# Learned estimates of DFT results for materials that may not exist (not simulated directly)

Calculations on Na$_{3}$YF$_{6}$ in R3 with ML-DFT (r2SCAN) yield a cohesive energy of 4.81 eV/atom. With ML-r²SCAN+rVV10, we obtain for Sr$_{4}$Mg$_{3}$HgSe$_{6}$S$_{2}$ in Imma a net magnetic moment of 0.000 μB per atom.